Estimates, from a fitted model

For each compound: ML-estimated Debye temperature [K]; ML-estimated enthalpy of formation [eV/atom]; ML-estimated T_m [K]; ML-estimated thermal conductivity λ [W/m·K]; ML-estimated hardness [GPa]
Y$_{2}$Cd$_{5}$Ge$_{4}$: 266 -0.37 1090 5.6 2.9
CuNbO$_{5}$Rb$_{2}$Ta: 355 -2.3 1635 2.08 7.8
LaAlAg$_{2}$: 176 -0.34 1220 15.0 2.8
YCu$_{11}$Ti: 328 -0.08 1230 29.1 5.5
Zr$_{0.99}$Sr$_{0.01}$V$_{2}$: 229 -0.06 1723 13.5 4.1
Ca0.69Ba0.23Fe4Sb12.04: 293 -0.19 1130 1.74 4.3
Ba0.92Ni4Sb4.45Sn7.55: 264 -0.33 1057 17.1 4.5
Ge$_{2}$Ir$_{3}$: 283 -0.26 1619 8.8 9
Ir$_{2}$Li$_{7}$: 275 -0.11 882 54 1.6
SiTiAu: 348 -0.55 1722 7.3 6.0
BrO: 139 -0.07 270 2.15 0.75
titanium dicarbide: 858 -0.37 2532 43.5 25
ScPMo (P-62m): 460 -1.1 2245 12.7 10
Zn$_{2}$SbCl$_{3}$O$_{6}$: 262 -1.1 773 1.92 2.6
Mo2DyC (molybdenum dysprosium carbide): 350 -0.29 2152 18.3 6.4
AsNiSb$_{3}$: 231 -0.17 825 17.7 4.1
NdSbRu$_{2}$: 270 -0.54 1836 10.7 5.5
YbZn4Se8: 219 -0.9 1254 1.61 2.4
SrSiP (P4/nmm): 349 -0.8 1569 8.6 4.9
LiGe$_{2}$Rh: 325 -0.51 1204 15.2 4.4
K$_{5}$OsSb$_{3}$: 156 -0.39 1017 1.04 1.3
Lu3CrGe (R-3): 239 -0.49 1672 1.95 5.1
GdAu$_{3}$Mg$_{7}$: 243 -0.46 1132 23.4 3.3
AsCdNa2: 232 -0.42 983 1.46 1.6
Al$_{4}$CrAs$_{2}$Ir: 343 -0.48 1432 5.4 5.3
EuGa4Cu: 278 -0.43 987 23.2 4.3
HgClS: 143 -0.49 623 0.69 0.58
K$_{0.1}$Na$_{0.9}$: 151 0.00 377 72 0.12
AgSn$_{2}$Bi$_{2}$: 135 0.00 513 15.2 1.2
Sr$_{3}$Cr$_{2}$Si$_{3}$O$_{12}$: 607 -3.1 2138 3.70 13
Mn$_{0.99}$Co$_{1.01}$GeC (P6$_{3}$/mmc): 419 -0.06 1272 13.0 4.6
TiIn3: 279 -0.18 1256 34.8 2.0